Calculated results with some random noise added

[approximate HSE06] β-Ga2O3 in C2/m, Si on Ga's site next to Ti on Ga's site: binding energy of the complex (neutral defects, positive means attraction) = 0.36 eV
[approximate r²SCAN] AlN in P63mc, In migration by the interstitial mechanism, wurtzite, charge +3 (remark: r2SCAN's barrier changed by +0.38 eV from the smaller supercell to the larger, so it may not be converged in the cell's size; In r2SCAN a form with the displaced host atom further from the guest, or the host further rearranged, lies up to 0.3 eV below the lowest compact form): energy barrier for migration within the (0 0 1) plane = 2.39 eV
[approximate HSE06] monoclinic O2Zr, defect pair of a Ti-for-Zr substitution and a Hf-for-Zr substitution (Ti_Zr–Hf_Zr): binding energy of the complex (Fermi energy at the conduction band edge, positive means attraction) = -0.02 eV
[approximate HSE06] 3C-SiC in F-43m, B on Si's site next to a vacancy of C (remark: at or just beyond a band edge in HSE06): ε(1+/0) − E_v = 2.24 eV
[approximate HSE06] bromellite (BeO), beryllium divacancy (V_Be–V_Be) (remark: v_Be–v_Be can rearrange into a lower defect): E_c − ε(1-/2-) = 6.77 eV
[approximate r²SCAN] wurtzite OZn in P6_3mc, Sb_i migration, q=+3 (remark: In r2SCAN a form with the displaced host atom further from the guest, or the host further rearranged, lies up to 0.3 eV below the lowest compact form): energy barrier for migration within the (0 0 1) plane = 1.07 eV
[approximate HSE06] monoclinic HfO2 in P21/c, Ba on Hf's site next to Si on Hf's site (remark: the host may rearrange around Ba_Hf–Si_Hf(+1); a lower state of Ba_Hf–Si_Hf(+1) may be missing; the host may rearrange around Ba_Hf(+1); a lower state of Ba_Hf(+1) may be missing): binding energy of the complex ((Ba_Hf–Si_Hf)¹⁺ from Ba_Hf¹⁺ + Si_Hf⁰, positive means attraction) = 2.17 eV
[approximate r²SCAN] GeO2 in P3121, In migration by the interstitial mechanism, α-quartz, charge +3: migration barrier height along [0 0 1] = 0.79 eV
[approximate HSE06] diamond-cubic Si in Fd-3m, In_i migration, q=+1: three-dimensional migration energy = 0.87 eV
[approximate HSE06] alpha-Al2O3 in R-3c, H at an interstitial site (H_i): ε(1+/1-) − E_v = 5.68 eV
[approximate HSE06] HfO4Zr in Pc, defect pair of a Mg-for-Hf substitution and a La-for-Hf substitution (Mg_Hf–La_Hf), an ordered alloy (remark: the host may rearrange around La_Hf–Mg_Hf(+2); the host may rearrange around La_Hf–Mg_Hf(+1)): E_c − ε(2+/1+) = 5.29 eV
[approximate HSE06] 2H-Se2W, defect pair of a W vacancy and a Re-for-W substitution (V_W–Re_W) (remark: the donor level of Re_W is probably too deep): binding energy of the complex ((Re_W–V_W)¹⁻ from Re_W¹⁺ + V_W²⁻, positive means attraction) = 0.85 eV
[approximate r²SCAN] ordered zinc-blende GeSi in F-43m, Sb_i migration, q=-1: energy barrier for migration within the (1 -1 -1) plane = 0.83 eV
[approximate HSE06] bulk 2H-S2W in P6_3/mmc, Sn_i migration, q=+2 (remark: r2SCAN's barrier changed by -0.31 eV from the smaller supercell to the larger, so it may not be converged in the cell's size): energy barrier for migration within the (0 0 1) plane = 1.66 eV
[approximate HSE06] cubic Y2O3 in Ia-3, Si on Y's site next to Si on Y's site (remark: the host may rearrange around Si_Y–Si_Y(+4)): ε(4+/3+) − E_v = -0.16 eV
[approximate r²SCAN] rhombohedral AlLaO3 in R-3c, Zr_i migration, q=+4 (remark: In r2SCAN a form with the displaced host atom further from the guest, or the host further rearranged, lies up to 0.5 eV below the lowest compact form): three-dimensional migration energy = 3.54 eV